Estimated by a model fitted to DFT

baddeleyite-type HfO2, pair made of interstitial manganese and an aluminum dopant on a hafnium site | ML-HSE06 (remark: shallow levels aren't counted) | transition level above valence band (+4/+3) 0.7 eV